Estimates from a network trained on simulations for possibly hypothetical materials (not simulated directly)

ML-hybrid DFT (HSE06) run on Cu(O2)F [Pmn2_1, orthorhombic], F vacancy defect (VF) (remark: further charges may be stable) finished: (+/0) CTL above the VBM = 0.69 eV
ML-RPBE run on ErAsPd4Au5 [Cmme, orthorhombic], (001) slab finished: RPBE adsorption energy of N = 1.77 eV
ML-DD-RSH-CAM with spin-orbit coupling run on MgTaTeO6 [P-31c, trigonal] finished: estimated bandgap energy = 1.81 eV
ML-DFT (r2SCAN) run on amorphous Hf-Ti-Al-O (cation ratio Hf:Ti:Al = 45:35:20) (remark: a learned potential made the glass) finished: εs = 19.7
ML-DFT (r2SCAN) run on Ba5Re3B5N3ClO18 [P6_3cm, hexagonal] finished: shear modulus μ = 32.4 GPa
ML-r2SCAN+rVV10 run on GeSiSe4 [I222, orthorhombic] finished: bulk modulus B = 19.4 GPa
ML-DFT (r2SCAN) run on ZrMn2In5Mo5 [C2/m, monoclinic], neutral Mn vacancy defect (VMn), under manganese-rich conditions finished: E_form = 1.29 eV
ML-r2SCAN+U run on MoWF5 [C2/c, monoclinic], (11-1) slab, from the bulk band edges finished: E_vac − E_VBM = 6.03 eV